Rough figures, taken from calculations and perturbed at random

At the approximate HSE level, the complex formed by the O self-interstitial and the H interstitial in monoclinic ZrO2 in P21/c, No. 14 shows a binding energy (positive if they attract) (H_i(-1) + O_i(-2) → H_i–O_i(-3)) of -0.09 eV.